# ML estimates for possibly hypothetical materials

| Compound | Theory | Remark | Electron Schottky barrier [eV] |
|---|---|---|---|
| Im-3m Cr(100) on R-3c RhF3(0001), fit 3 | ML-r2SCAN+rVV10 with HSE06 band edges | this method failed a lab check | 1.11 |
| Fm-3m Co2MnGa(110)/Pm-3m BaZrO3(100) interface | ML-r2SCAN+rVV10 with HSE06 band edges | this method failed a lab check | 1.71 |
| P4/mmm MnAl(201) on Fm-3m Na2Se(110) | ML-r2SCAN+rVV10 with HSE06 band edges | this method failed a lab check | 0.31 |
| Fm-3m Ir(100)/Pnma CuSbS2(001) interface | ML-r2SCAN+rVV10 with HSE06 band edges | this method failed a lab check | 0.73 |